Surrogate-model predictions:

When a hydrogen interstitial defect in CdGaSbSe (space group #160) (at the allowed chemical potentials that minimize its formation energy) is calculated with ML-r2SCAN+rVV10 with HSE06 band edges (remark: further charges may be stable), the E_form (EF at midgap) is 1.7 eV.
We ran ML-r2SCAN+rVV10 with HSE06 band edges on a sulfur antisite on the aluminum site in Ca2MnAl6Se4S8 (space group #2) (at the allowed chemical potentials that minimize its formation energy) (remark: further charges may be stable) and found that its E_form (EF at midgap) is 2.3 eV.
We ran ML-r2SCAN+rVV10 with HSE06 band edges on Ir on Nb's site in Rb2AgNbS4 (space group Fddd) (in the growth that favours it most) (remark: further charges may be stable) and found that its E_form (EF at midgap) is 1.7 eV.
When interstitial Te in BiAl7Te12 (space group C2/m) (in the growth that favours it most) is calculated with ML-r2SCAN+rVV10 with HSE06 band edges (remark: further charges may be stable), the E_form (EF at midgap) is 1.1 eV.
When N on Se's site in InSe (space group P63/mmc) (in the growth that favours it most) is calculated with ML-r2SCAN+rVV10 with HSE06 band edges (remark: further charges may be stable), the E_form (EF at midgap) is 2.5 eV.
We ran an ML model of the study of a defect (r2SCAN, against HSE06's band edges) on sulfur-site nitrogen in RaAgAuGeS4 (space group #4) (remark: further charges may be stable) and found that its E_f(defect) at EF = (EV + EC)/2 for the most favorable chemical potentials is 3.0 eV.
We ran ML-r2SCAN with HSE06 band edges on the vanadium vacancy in TlV2SbO8 (space group #62) (at the allowed chemical potentials that minimize its formation energy) (remark: further charges may be stable) and found that its E_form (EF at midgap) is 5.0 eV.
When germanium-site antimony in MnAlGe (space group #107) (at the allowed chemical potentials that minimize its formation energy) is calculated with ML-r2SCAN with HSE06 band edges (remark: further charges may be stable), the E_form (EF at midgap) is 1.3 eV.
When gallium-site iron in InGa3O6 (space group #2) (at the allowed chemical potentials that minimize its formation energy) is calculated with ML-r2SCAN with HSE06 band edges (remark: further charges may be stable), the E_form (EF at midgap) is 0.2 eV.
We ran ML-r2SCAN with HSE06 band edges on calcium-site lanthanum in Ca3Al2As4 (space group #15) (at the allowed chemical potentials that minimize its formation energy) (remark: further charges may be stable) and found that its E_form (EF at midgap) is 0.6 eV.
We ran an ML model of the study of a defect (r2SCAN+rVV10, against HSE06's band edges) on Li on Zn's site in ZnTeSe2 (space group I-43m) (remark: further charges may be stable) and found that its E_f(defect) at EF = (EV + EC)/2 for the most favorable chemical potentials is 0.1 eV.
We ran ML-r2SCAN with HSE06 band edges on zirconium-site yttrium in Mg4ZrN4 (space group #2) (at the allowed chemical potentials that minimize its formation energy) (remark: further charges may be stable) and found that its E_form (EF at midgap) is 1.2 eV.
We ran ML-r2SCAN+rVV10 with HSE06 band edges on the tellurium self-interstitial in K2ZnSiTe4 (space group #15) (at the allowed chemical potentials that minimize its formation energy) (remark: further charges may be stable) and found that its E_form (EF at midgap) is 0.9 eV.
When Mg on Ga's site in AgMg2GaP4 (space group I-42m) (in the growth that favours it most) is calculated with ML-r2SCAN+rVV10 with HSE06 band edges (remark: further charges may be stable), the E_form (EF at midgap) is 0.5 eV.
When interstitial H in LiTcO4 (space group P-1) (in the growth that favours it most) is calculated with ML-r2SCAN with HSE06 band edges (remark: further charges may be stable), the E_form (EF at midgap) is 0.3 eV.
When tellurium-site fluorine in BaYCuTe3 (space group #63) (at the allowed chemical potentials that minimize its formation energy) is calculated with ML-r2SCAN+rVV10 with HSE06 band edges (remark: further charges may be stable), the E_form (EF at midgap) is 1.9 eV.
We ran ML-r2SCAN with HSE06 band edges on a silicon antisite on the nitrogen site in CuSi2N3 (space group #36) (at the allowed chemical potentials that minimize its formation energy) (remark: further charges may be stable) and found that its E_form (EF at midgap) is 6.7 eV.
We ran an ML model of the study of a defect (r2SCAN, against HSE06's band edges) on O on P's site in Ga3AlP4 (space group P-43m) (remark: further charges may be stable) and found that its E_f(defect) at EF = (EV + EC)/2 for the most favorable chemical potentials is 3.4 eV.
When Cu on Zn's site in Zn2MoO4(TeO3) (space group P21) (in the growth that favours it most) is calculated with ML-r2SCAN with HSE06 band edges (remark: further charges may be stable), the E_form (EF at midgap) is 0.3 eV.
We ran ML-r2SCAN with HSE06 band edges on silicon-site ruthenium in cordierite (Mg2Al4Si5O18) (at the allowed chemical potentials that minimize its formation energy) (remark: further charges may be stable) and found that its E_form (EF at midgap) is 2.8 eV.
We ran ML-r2SCAN with HSE06 band edges on sodium-site magnesium in Na2CN2 (space group #139) (at the allowed chemical potentials that minimize its formation energy) (remark: further charges may be stable) and found that its E_form (EF at midgap) is 0.4 eV.
We ran an ML model of the study of a defect (r2SCAN+rVV10, against HSE06's band edges) on a hydrogen interstitial defect in RbKPtSe2 (space group #44) (remark: further charges may be stable) and found that its E_f(defect) at EF = (EV + EC)/2 for the most favorable chemical potentials is 1.8 eV.
We ran ML-r2SCAN+rVV10 with HSE06 band edges on selenium-site arsenic in HfSe2 (space group #164) (at the allowed chemical potentials that minimize its formation energy) (remark: further charges may be stable) and found that its E_form (EF at midgap) is 0.9 eV.
When S on N's site in Sr2VN3 (space group C2/c) (in the growth that favours it most) is calculated with ML-r2SCAN with HSE06 band edges (remark: further charges may be stable), the E_form (EF at midgap) is 1.2 eV.
We ran ML-r2SCAN with HSE06 band edges on cadmium-site lithium in CdZn4Se4S (space group #44) (at the allowed chemical potentials that minimize its formation energy) (remark: further charges may be stable) and found that its E_form (EF at midgap) is -0.1 eV.
We ran ML-r2SCAN+rVV10 with HSE06 band edges on a gallium antisite on the aluminum site in SrGaAlTe4 (space group #125) (at the allowed chemical potentials that minimize its formation energy) (remark: further charges may be stable) and found that its E_form (EF at midgap) is 0.0 eV.
We ran ML-r2SCAN+rVV10 with HSE06 band edges on indium-site terbium in CuInGeSe4 (space group #82) (at the allowed chemical potentials that minimize its formation energy) (remark: further charges may be stable) and found that its E_form (EF at midgap) is 1.3 eV.
When the antimony vacancy in Cs3Sb (space group #194) (at the allowed chemical potentials that minimize its formation energy) is calculated with ML-r2SCAN+rVV10 with HSE06 band edges (remark: further charges may be stable), the E_form (EF at midgap) is 0.1 eV.
When phosphorus-site carbon in BeSiP2 (space group #33) (at the allowed chemical potentials that minimize its formation energy) is calculated with ML-r2SCAN with HSE06 band edges (remark: further charges may be stable), the E_form (EF at midgap) is 1.4 eV.
We ran ML-r2SCAN with HSE06 band edges on oxygen-site nitrogen in LiNbO3 (space group #161) (at the allowed chemical potentials that minimize its formation energy) (remark: further charges may be stable) and found that its E_form (EF at midgap) is 2.3 eV.
We ran ML-r2SCAN+rVV10 with HSE06 band edges on the silicon vacancy in Ag2SiSe3 (space group #44) (at the allowed chemical potentials that minimize its formation energy) (remark: further charges may be stable) and found that its E_form (EF at midgap) is 0.9 eV.
We ran ML-r2SCAN+rVV10 with HSE06 band edges on sulfur-site bromine in CsDyS4 (space group #125) (at the allowed chemical potentials that minimize its formation energy) (remark: further charges may be stable) and found that its E_form (EF at midgap) is 1.8 eV.